monoclinic Cs3NpPu2Se6 in C2/m, no. 12 was studied in ML-DFT-HSE06, where its predicted band gap equals 1.64 eV.